| crystal | symmetry | theory | elastic shear modulus [GPa] |
|---|---|---|---|
| Sc$_2$HfIr$_2$Au$_2$ | I4/mmm | ML-r²SCAN | 61 |
| Y$_3$ScS$_6$ | Ia-3 | ML-r²SCAN | 30.3 |
| Sc$_5$C$_2$Cl$_9$ | P-1 | ML-r²SCAN | 16.5 |
| SrHgTeSe | I-4 | ML-r2SCAN+rVV10 | 10.3 |
| La$_8$CoIrPd$_2$ | P1 | ML-r²SCAN | 12.0 |
| BiSrO2(O2) | Cm | ML-r²SCAN | 25.4 |
| Sc$_2$Ta$_3$Co$_4$ | P2$_1$/c | ML-r²SCAN | 54 |
| MgBi$_2$ZrO$_6$ | P-1 | ML-r²SCAN | 44.5 |